According to ML-DFT (r2SCAN), phosphorus gallium tin silicon oxide glass (Ga/(P+Ga+Sn+Si) = 0.35, Sn/(P+Ga+Sn+Si) = 0.15, Si/(P+Ga+Sn+Si) = 0.15) (remark: a learned potential made the glass) has a static dielectric constant of 6.93.

At the ML-r2SCAN with HSE06 band edges level, Mg on Lu's site in LuTaO4 (C2/c) (in the growth that favours it most) (remark: further charges may be stable) shows a formation energy with Fermi level in mid gap of 0.37 eV.

At the ML-r2SCAN+rVV10 level, Nb–Si–Se glass (36 at.% Nb, 13 at.% Si and 51 at.% Se) (remark: a learned potential made the glass) shows a Young's modulus of 55 GPa.

At the ML-DFT (r2SCAN) level, CaHfPt2Al (I-4m2) shows a bulk modulus of 118 GPa.

According to ML-r2SCAN+rVV10, LiCdInSe3 (Cm) has an electron effective mass of 0.180 m_e.

According to ML-hybrid DFT (HSE06), the (100) facet of B₆Mg₄O₁₂S (I-43m) (from the bulk band edges) has an ionization potential of 8.48 eV.

At the ML-r2SCAN+rVV10 with HSE06 band edges level, a substitutional Li impurity at the Ca site (Li_{Ca}) in CaCdTe₂ (Cm) (remark: further charges may be stable) shows a transition level above valence band (0/-1) of 0.38 eV.

At the ML-DFT (r2SCAN) level, Hf₂Ir₂Tl (P4/mbm) shows a formation energy of -0.66 eV/atom.

At the ML-r2SCAN+rVV10 level, Cu₂ZnGeS₄(001) on top of Nb(110) (remark: this method failed a lab check) shows a work of separation of 2.95 J/m².

According to ML-DFT (r2SCAN), TaSe5 (Cmcm) has a formation energy of -0.47 eV/atom.

At the ML-DFT (PBEsol) level, NNi₂Si₂Sr (I4/mmm) shows a formation energy of -0.82 eV/atom.

According to ML-DFT (r2SCAN), Ta5Nb4Ni (P4/mmm) has a plasma frequency of 5.72 eV.

According to ML-DFT (r2SCAN), Cr₂K₂S₆Sn (C2/m) has a mean linear thermal expansion at 300 K of 14.4 ppm/K.

At the ML-r2SCAN+rVV10 with HSE06 band edges level, As vacancy in AlAsTe (Pnma) (remark: further charges may be stable) shows a transition level above valence band (+1/0) of 0.23 eV.

At the ML-DFT (r2SCAN) level, amorphous Zr82Ti18 oxide (remark: a learned potential made the glass) shows a static dielectric constant of 24.8.

According to ML-r2SCAN with HSE06 band edges, ZrNi₂Ga in contact with AlGaSb₂(001) (remark: this method failed a lab check) has an electron barrier of 0.37 eV.

At the ML-DFT (r2SCAN) level, CaNiSn (Pnma) shows a shear modulus of 31.9 GPa.

At the ML model of the study of a defect (r2SCAN+rVV10, against HSE06's band edges) level, In on Al's site in AlGa2SbN2 (Ima2) (remark: further charges may be stable) shows a defect's formation energy in mid-gap, under the growth that favours it of 0.77 eV.

At the ML-r2SCAN+rVV10 with HSE06 band edges level, a RuB₂(001) contact on Rh₂S₃(100) (remark: this method failed a lab check) shows an electron barrier of 0.43 eV.

At the ML model of a dielectric-dependent hybrid + SOC level, a PbSnₓTi₁₋ₓO₃ (x = 0.5)/KNbO₃ heterostructure grown on GdScO₃(001) (remark: this method failed a lab check) shows a hole barrier from the first layer into the second of 0.72 eV.

At the ML model of a dielectric-dependent hybrid + SOC level, a β-Al₀.₂₅In₀.₅Ga₁.₂₅O₃/β-AlₓIn₁₋ₓGaO₃ (x = 0.75) heterostructure grown on β-Ga₂O₃(001) (remark: this method failed a lab check) shows a hole barrier from the first layer into the second of 0.22 eV.

At the ML-r2SCAN, quasi-harmonic to first order level, SrCdZr2O6 (P-1) shows a mean linear thermal expansion at 300 K by r2SCAN of 7.1 10⁻⁶/K.

At the ML-r2SCAN with hybrid band edges level, GaN with a Ti₀.₈Sm₀.₂O₁.₉ overlayer (remark: a learned potential made the glass; this method failed a lab check; 4f levels left out) shows an electron barrier of 0.76 eV.

According to ML-DFT (r2SCAN), Al₃Cu₆Li (P2₁/m) has a bulk modulus of 125 GPa.

According to ML-DFT (r2SCAN), C₆N₆PtSr (P1) (at 300 K) has an isotopically pure lattice thermal conductivity of 1.20 W/(m K).

At the ML-r2SCAN+rVV10 level, NdRbTe₂ (R-3m) shows a mean lattice thermal conductivity with one isotope of each element at 300 K by the Boltzmann equation in r2SCAN of 2.54 W/(m K).

At the ML-DFT (r2SCAN) level, Na2Ga6As3P5 (I-42d) (at 300 K) shows an isotopically pure lattice thermal conductivity of 2.47 W/(m K).

According to ML-r2SCAN+rVV10, AgMg(110) in contact with NaCl(001) (rock salt type) (remark: this method failed a lab check) has a work of separation of 0.28 J/m².

According to ML-DFT (r2SCAN), AlBaPt₂ (R-3m) has a bulk modulus of 78 GPa.

At the ML-r2SCAN+rVV10 level, aluminum scandium silicon oxide glass (Sc/(Al+Sc+Si) = 0.26, Si/(Al+Sc+Si) = 0.22) (remark: a learned potential made the glass) shows a density of 3.11 g/cm³.

According to ML-r2SCAN with HSE06's shift, ZnAlON glass (28.3 at.% Zn, 20.5 at.% Al, 35.3 at.% O and 15.9 at.% N) (remark: a learned potential made the glass; this method failed a lab check) has a predicted Tauc gap of 2.83 eV.

At the ML-r2SCAN+U and HSE06 level, CoO₄PRb (P1) shows a static dielectric constant of 6.13.